Q: What does ML-r2SCAN+rVV10 give for Cu2Te2Pt (C2/m)?
A: The estimated band-gap energy is 0.00 eV.